Predictions of a model fitted to DFT for real and hypothetical materials

[ML-r²SCAN] Cu₂Ag₂Al (C2/c, #15): B0 = 126 GPa
[ML-r²SCAN] potassium tetrasilicate (P6₃/m, #176), at 300 K: isotope-pure lattice thermal conductivity (LTC) = 4.9 W/m·K
[ML-r2SCAN+rVV10 with HSE06 band edges] TiN(100)/SnSe₂(0001) stack (remark: this method failed a lab check): n-type Schottky barrier = 0.20 eV
[ML-r²SCAN] HfMo2 on Ga2AsP(110): interfacial energy per unit area (γ_int) = 0.39 J m⁻²
[ML-r²SCAN] tin (I4₁/amd, #141), isolated Au solute atom: enthalpy of dissolution of the solute from its elemental form = 0.14 eV
[ML-r²SCAN] Sc4Ga3Sn (Pmm2): plasma energy ħω_p = 3.24 eV
[ML-r2SCAN+rVV10 with HSE06 band edges] Pd(001)/HfO₂(100) (polar orthorhombic hafnia structure) interface: n-type Schottky barrier = 2.47 eV
[ML-r²SCAN] Ni₆Sn₅Bi (P-6, #174): resistivity ρ at 300 K = 9.9 micro-ohm cm
[ML-r2SCAN with HSE06's shift] amorphous Ge64Hf36 oxide (remark: a learned potential made the glass; this method failed a lab check): predicted Tauc bandgap Eg = 4.92 eV
[ML-r2SCAN+rVV10] amorphous Ta₂₇.₃Al₄.₄O₅₅.₃N₁₃ (remark: a learned potential made the glass): modulus of elasticity in tension = 116 GPa
[ML-r2SCAN+rVV10 with HSE06 band edges] SrMoO₄(112) on MgTe(10-10): valence-band offset (SrMoO₄ minus MgTe) = -3.30 eV
[ML-r2SCAN+rVV10] amorphous Se40Zn26In20W14 oxide (remark: a learned potential made the glass): ρ = 5.36 g/cm^3
[ML-r2SCAN+rVV10] ML TiS₃ supported on NbC(100): unrelaxed W_sep = 0.84 J m⁻²
[ML-r²SCAN] Fe₃Rh₄Ge (P4/mmm, #123), (102) slab: electron work function = 4.56 eV
[ML-r2SCAN+rVV10] amorphous Y-doped TeO₂ (18 cation % Y) (remark: a learned potential made the glass): E_form = -1.53 eV per atom
[ML-r2SCAN+U and HSE06] NaTaTi3Fe2O12 (R32): clamped-ion dielectric permittivity ε(∞) = 4.74
[ML-r2SCAN+rVV10] Fe(110) on LiTaO3(10−10) (lithium niobate structure) (remark: this method failed a lab check): W_sep = 1.58 J m⁻²
[ML-r2SCAN on a learned potential's paths] ScFeRh₄Ga₂ (P4/mmm, #123), migration of the Ga interstitial, path: the easiest: diffusion barrier = 0.83 eV
[ML-r²SCAN] La2IrCu3Ga4 (P-4m2): B0 = 102 GPa
[ML-r2SCAN+D3] amorphous germanium-selenium (51 at.% Ge and 49 at.% Se) (remark: a learned potential made the glass): predicted Eg excluding tail states = 1.52 eV
[ML-r²SCAN] HfTiAuIn (P4mm, #99): B0 = 122 GPa
[ML-r²SCAN] YGa₂ in contact with BAs(001): interfacial energy per unit area (γ_int) = 0.34 J m⁻²
[ML-HSE06+SOC] In₀.₈₁₂₅Al₀.₁₈₇₅As₀.₅₆₂₅P₀.₄₃₇₅/InAs₁₋ₓPₓ (x = 0.9375) interface, (110) orientation, at the in-plane lattice constant of InP (remark: this method failed a lab check): valence-band offset (In₀.₈₁₂₅Al₀.₁₈₇₅As₀.₅₆₂₅P₀.₄₃₇₅ minus InAs₀.₀₆₂₅P₀.₉₃₇₅) = 0.17 eV
[ML-r2SCAN+U] K₄Ba₃Na₂CeHf₂F₂₄ (P2/m, #10): E_form = -3.79 eV per atom